melt-quenched amorphous Sn₀.₇₆Ge₀.₂₁Sr₀.₀₃O₁.₉₇ / ML-r2SCAN+rVV10 (remark: a learned potential made the glass) / formation energy per atom: -1.74 eV per atom
Mg₂Au in contact with AlGaN₂(000-1) / ML-r2SCAN with HSE06 band edges (remark: this method failed a lab check) / electron barrier height: 1.88 eV
BaSr3Ti4O12 (space group P4/mmm), Ba migration by the vacancy mechanism, charge: 2, path: the easiest / ML-r2SCAN on a learned potential's paths / migration energy barrier: 4.79 eV
SrRh₂Se₄ (space group P2/c, No. 13) / ML-DFT-HSE06 / estimated VBM–CBM gap: 1.18 eV
Cmcm ScSi(010)/Fm-3m MgS(100) interface / ML-r2SCAN+rVV10 (remark: this method failed a lab check) / work of separation (WoS): 0.77 J/m2
ScSi in contact with diamond(111) / ML-DFT-r2SCAN / interface energy per unit area: 2.78 J/m2
Hg₀.₅₆₂₅Cd₀.₄₃₇₅S/In₀.₁₈₇₅Al₀.₈₁₂₅As₀.₆₂₅Sb₀.₃₇₅ heterojunction grown on In₀.₄₃₇₅Ga₀.₅₆₂₅P(001) / ML-HSE06 + spin-orbit coupling (remark: this method failed a lab check) / hole barrier from Hg₀.₅₆₂₅Cd₀.₄₃₇₅S into In₀.₁₈₇₅Al₀.₈₁₂₅As₀.₆₂₅Sb₀.₃₇₅: -1.09 eV
melt-quenched amorphous SiO₂-B₂O₃-ZnO-Al₂O₃ (30.7 mol% ZnO, 19.6 mol% B₂O₃ and 3.1 mol% Al₂O₃, balance SiO₂) / ML-r2SCAN with HSE06's shift (remark: a learned potential made the glass; this method failed a lab check) / estimated Tauc band gap: 5.14 eV